Properties predicted by machine learning for real and hypothetical materials.

Q: What does ML-r2SCAN+U give for V2O3F3 (Pc)?
A: The c-axis hole effective mass is 7.3 mₑ.